Q: What does ML-HSE06 hybrid DFT give for rhombohedral Fe3IrO6 [#146]?
A: The electronic permittivity is 7.66.

Task: estimate the ML model of a dielectric-dependent hybrid + SOC result for the Na0.5K0.5TaO3/Ca0.5Pb0.5Hf0.5Ti0.5O3 interface, pseudomorphic on PbTiO3(001) (remark: this method failed a lab check).
Answer: hole barrier from the first layer into the second -1.41 eV